Surrogate-model predictions

* α-quartz SiO2, complex of tin substituting for silicon and an oxygen vacancy: surrogate HSE06 binding energy (Fermi level at the valence band's top) 1.24 eV